Machine-learning estimates, not calculations

formula & functional & W_sep [J/m2] \\
\hline
cubic GaN(100)/Rb2P3(111) junction & estimated r2SCAN+rVV10 & 1.18 \\
ScAlN2(010) [wurtzite (10-10)]/Ca2SiO4(100) junction & estimated r2SCAN+rVV10 & 1.98 \\